Machine-learning estimates for possibly hypothetical materials (not simulated directly).

| formula | symmetry | case | method | remark | result |
|---|---|---|---|---|---|
| amorphous Hf2Y2O7 on Ga2AsSb | - | - | ML-r2SCAN with hybrid band edges | a learned potential made the glass; this method failed a lab check | conduction-band offset ΔE<sub>c</sub> (Hf<sub>2</sub>Y<sub>2</sub>O<sub>7</sub> minus Ga<sub>2</sub>AsSb) 2.5 eV |
| C<sub>6</sub>H<sub>4</sub>O<sub>2</sub>NI | #4 | - | ML-r2SCAN+rVV10 | - | conduction-band effective mass 5 m_0 |
| Gd<sub>6</sub>WO<sub>12</sub> | #148 | Vac<sub>O</sub><sup>0</sup>, O-rich growth conditions | ML-DFT (r2SCAN) | - | ΔE<sub>f</sub> 6.1 eV |
| Al0.8125Ga0.1875P/Hg0.4375Zn0.25Mg0.3125S0.6875Te0.3125 on InP(001) | - | - | ML-HSE06 + spin-orbit coupling | this method failed a lab check | valence band offset (Al<sub>0.8125</sub>Ga<sub>0.1875</sub>P relative to Hg<sub>0.4375</sub>Zn<sub>0.25</sub>Mg<sub>0.3125</sub>S<sub>0.6875</sub>Te<sub>0.3125</sub>) 0.0 eV |
| iridium | #225 | dilute Rh impurity | ML-DFT (r2SCAN) | - | ΔH<sub>sol</sub> (elemental solute reference) -0.1 eV |
| R-3m SnSb2Te4(0001) on I-4 InPS4(100) | - | - | ML-r2SCAN+rVV10 with HSE06 band edges | - | valence band offset (SnSb<sub>2</sub>Te<sub>4</sub> relative to InPS<sub>4</sub>) 2.5 eV |
| amorphous SiO2/HfO2 with an oxide layer of 75% W and 25% Sc | - | - | ML-DFT (r2SCAN) | a learned potential made the glass; this method failed a lab check; the HfO2 is largely crystalline | ΔV<sub>T</sub> -0.16 V |
| amorphous Ti64La31Ta5 oxide | - | - | ML-r2SCAN with HSE06's shift | a learned potential made the glass; this method failed a lab check | estimated Tauc-plot optical bandgap 4.3 eV |
| In<sub>0.5625</sub>Ga<sub>0.4375</sub>As/MgSe<sub>0.25</sub>Te<sub>0.75</sub> interface, pseudomorphic on GaSb(001) | - | - | ML-HSE06 + spin-orbit coupling | this method failed a lab check | valence band offset (In<sub>0.5625</sub>Ga<sub>0.4375</sub>As relative to MgSe<sub>0.25</sub>Te<sub>0.75</sub>) 0.9 eV |
| Ba<sub>4</sub>AgGe<sub>2</sub>P<sub>5</sub> | #41 | - | ML-HSE06 with spin-orbit coupling | - | estimated bandgap energy 1.0 eV |
| P-3m1 SnS2(0001) on I4/mmm Cs2HgO2(001) | - | - | ML-r2SCAN+rVV10 | this method failed a lab check | work of separation W<sub>sep</sub> 0.3 J m⁻² |
| (100) Pt<sub>2</sub>AuZn<sub>8</sub> surface | #71 | - | ML-DFT (r2SCAN) | - | work function φ 4.5 eV |
| ZnBe<sub>2</sub>O<sub>3</sub> | #36 | - | ML-DFT (r2SCAN) | - | shear modulus of elasticity 109 GPa |
| a-Fe-Zr-C (29 at.% Zr and 4 at.% C, balance Fe) | - | - | ML-DFT (r2SCAN) | a learned potential made the glass; the modulus is about 15% above a fully relaxed glass's | Young modulus 110 GPa |
| a-Fe-Co-Ga-Ta (14 at.% Co, 11 at.% Ga and 9 at.% Ta, balance Fe) | - | - | ML-DFT (r2SCAN) | a learned potential made the glass | gravimetric density 9.1 g/cm3 |
| CaDyScSe<sub>4</sub> | #10 | - | ML-r2SCAN, quasi-harmonic to first order | - | α<sub>V</sub>/3 at 300 K (r2SCAN) 12 ppm/K |
| Ca<sub>3</sub>FeMoTcO<sub>9</sub> | #99 | - | ML-DFT (r2SCAN) | - | estimated bandgap energy 0.0 eV |
| Cs<sub>2</sub>P<sub>4</sub>S<sub>9</sub> | #122 | - | ML-r2SCAN+U | - | hole effective mass 6 m_0 |
| Sc<sub>5</sub>W<sub>2</sub>In<sub>4</sub> | #55 | - | ML-DFT (r2SCAN) | - | plasma frequency 2.6 eV |
| MgCuGa5 | P4/mmm | (111) surface | ML-DFT (r2SCAN) | - | work function φ 4.1 eV |
| CaInCrO4 | P4122 | - | ML-r2SCAN+U and HSE06 | - | static dielectric constant 10 |
| InTaO4 | P-421m | - | ML-DFT (r2SCAN) | - | static dielectric constant 31 |
| Ga<sub>2</sub>PAs | #122 | As<sub>Ga</sub>, growth conditions giving the lowest defect formation energy | ML-r2SCAN+rVV10 with HSE06 band edges | further charges may be stable | defect formation energy with E<sub>F</sub> halfway between the VBM and CBM 1.9 eV |
| melt-quenched amorphous silicon titanium aluminum oxide (Si<sub>0.84</sub>Ti<sub>0.11</sub>Al<sub>0.05</sub>O<sub>1.975</sub>) | - | - | ML-DFT (r2SCAN) | a learned potential made the glass | formation energy -2.9 eV per atom |
| crystalline NiWC<sub>2</sub>/a-ZrO<sub>2</sub> | - | - | ML-DFT (r2SCAN) | a learned potential made the glass | rigid work of separation 1.5 J m⁻² |
| Mg<sub>2</sub>In<sub>4</sub>SeS<sub>7</sub> | #8 | - | ML-hybrid DFT (HSE06) | - | estimated bandgap energy 1.8 eV |
| amorphous Mo75Ta18Hf7 oxide | - | - | ML-r2SCAN with HSE06's shift | a learned potential made the glass; this method failed a lab check | estimated Tauc-plot optical bandgap 4.0 eV |
| melt-quenched amorphous B-W-H (32 at.% W and 14 at.% H, balance B, 2.411 g/cm3) | - | - | ML-DFT (r2SCAN) | a learned potential made the glass | dielectric constant κ (static) 17 |
| Cu<sub>3</sub>TaTe<sub>4</sub>(100) (P-43m) covered by Rh(110) (Fm-3m), fit 2 | - | - | ML-r2SCAN+rVV10 with HSE06 band edges | this method failed a lab check | φ<sub>Bn</sub> 0.8 eV |
| (131) Mg<sub>3</sub>ZnAl surface | #12 | - | ML-RPBE | - | H adsorption energy (RPBE) 0.0 eV |
| Si<sub>0.09375</sub>Ge<sub>0.90625</sub>/In<sub>0.3125</sub>Al<sub>0.0625</sub>Ga<sub>0.625</sub>As<sub>0.75</sub>P<sub>0.25</sub> interface, pseudomorphic on Si<sub>0.875</sub>Ge<sub>0.125</sub>(001) | - | - | ML-HSE06 + spin-orbit coupling | this method failed a lab check | conduction band offset (In<sub>0.3125</sub>Al<sub>0.0625</sub>Ga<sub>0.625</sub>As<sub>0.75</sub>P<sub>0.25</sub> relative to Si<sub>0.09375</sub>Ge<sub>0.90625</sub>) -0.1 eV |
| Lu<sub>3</sub>Ni<sub>2</sub>Zn<sub>3</sub> | #63 | - | ML-DFT (r2SCAN) | - | bulk modulus K 89 GPa |